Ba2TiSe4 in Ama2, temperature: 300 K by ML-r²SCAN+rVV10 => isotopically pure κ_ph 0.5 W/(m K)
MgZnGeO4 in Imma, temperature: 300 K by ML-r²SCAN => isotopically pure κ_ph 20 W/(m K)
Rb3BiAu2S6O24 in C2/c, temperature: 300 K by ML-r²SCAN => isotopically pure κ_ph 0.6 W/(m K)
K2La4O7 in C2/c by ML-r²SCAN => directionally averaged lattice thermal conductivity κ_l at room temperature for a monoisotopic composition (Peierls–Boltzmann equation, r2SCAN) 2.3 W/(m K)
ScIn3P4 in Cm by ML-r²SCAN => directionally averaged lattice thermal conductivity κ_l at room temperature for a monoisotopic composition (Peierls–Boltzmann equation, r2SCAN) 21 W/(m K)
Li2ZnGeS4 in I-4 by ML-r²SCAN+rVV10 => directionally averaged lattice thermal conductivity κ_l at room temperature for a monoisotopic composition (Peierls–Boltzmann equation, r2SCAN) 10 W/(m K)
Gd3CuSnS7 in P63, temperature: 300 K by ML-r²SCAN => isotopically pure κ_ph 1.3 W/(m K)
Ba4KCuO6 in Cmcm, temperature: 300 K by ML-r²SCAN => isotopically pure κ_ph 2.4 W/(m K)
LiB2C5N in Imm2, at 300 K by ML-r²SCAN => isotopically pure κ_ph 99 W/(m K)
ScGaO3 in P63/mmc by ML-r²SCAN => directionally averaged lattice thermal conductivity κ_l at room temperature for a monoisotopic composition (Peierls–Boltzmann equation, r2SCAN) 17 W/(m K)
ordered Ba0.5Sr0.5Si2 in Pnma, temperature: 300 by ML-r²SCAN => directionally averaged lattice thermal conductivity κ_l at room temperature for a monoisotopic composition (Peierls–Boltzmann equation, r2SCAN) 0.8 W/(m K)
Sb(SeO3)Br in Pnma, temperature: 300 K by ML-r²SCAN => isotopically pure κ_ph 0.9 W/(m K)
CsMgSiTe3 in P21/c by ML-r²SCAN => directionally averaged lattice thermal conductivity κ_l at room temperature for a monoisotopic composition (Peierls–Boltzmann equation, r2SCAN) 0.5 W/(m K)
PbAlF5 in C2/c, temperature: 300 K by ML-r²SCAN => isotopically pure κ_ph 1.7 W/(m K)
BaGaAsO in P63mc, temperature: 300 K by ML-r²SCAN => isotopically pure κ_ph 6 W/(m K)
Rb2GdScO4 in Pbcn, temperature: 300 K by ML-r²SCAN+U => isotopically pure κ_ph 4 W/(m K)
ordered Zn0.5Hg0.5Te in R3m, temperature: 300 by ML-r²SCAN+rVV10 => directionally averaged lattice thermal conductivity κ_l at room temperature for a monoisotopic composition (Peierls–Boltzmann equation, r2SCAN) 1.5 W/(m K)
ZrNb6Mo6AuS16 in I4 by ML-r²SCAN => directionally averaged lattice thermal conductivity κ_l at room temperature for a monoisotopic composition (Peierls–Boltzmann equation, r2SCAN) 2.8 W/(m K)
Er8Mn7O24 in P-1, temperature: 300 K by ML-r²SCAN => isotopically pure κ_ph 4 W/(m K)
SmBi2O4Br in P4/mmm, at 300 K by ML-r²SCAN => isotopically pure κ_ph 7 W/(m K)
BeSnGe4As3P2 in P-1, temperature: 300 by ML-r²SCAN+rVV10 => directionally averaged lattice thermal conductivity κ_l at room temperature for a monoisotopic composition (Peierls–Boltzmann equation, r2SCAN) 16 W/(m K)
ordered Sb2Se2.25S0.75 in P-1, temperature: 300 K by ML-r²SCAN+rVV10 => isotopically pure κ_ph 0.9 W/(m K)
Rb3Cr2F9 in P63/mmc, temperature: 300 K by ML-r²SCAN+U+rVV10 => isotopically pure κ_ph 1.1 W/(m K)
HgN2 in I4122, temperature: 300 by ML-r²SCAN => directionally averaged lattice thermal conductivity κ_l at room temperature for a monoisotopic composition (Peierls–Boltzmann equation, r2SCAN) 3.2 W/(m K)
Ni3SnO5 in P21/c, temperature: 300 K by ML-r²SCAN+U => isotopically pure κ_ph 11 W/(m K)
YMnFeO5 in Pbam, temperature: 300 K by ML-r²SCAN+U => isotopically pure κ_ph 9 W/(m K)
cesium aluminum tungstate in R-3m, temperature: 300 K by ML-r²SCAN => isotopically pure κ_ph 1.7 W/(m K)
ZnNiAl4O8 in R3m, temperature: 300 K by ML-r²SCAN+U => isotopically pure κ_ph 16 W/(m K)
CaSn2Te3 in Immm by ML-r²SCAN => directionally averaged lattice thermal conductivity κ_l at room temperature for a monoisotopic composition (Peierls–Boltzmann equation, r2SCAN) 1.5 W/(m K)
LaZr2VO8 in Cmc21, at 300 K by ML-r²SCAN => isotopically pure κ_ph 2.0 W/(m K)
Sr3Al2N4 in C2/c, at 300 K by ML-r²SCAN => isotopically pure κ_ph 5 W/(m K)
CsCr5S8 in C2/m, at 300 K by ML-r²SCAN => isotopically pure κ_ph 7 W/(m K)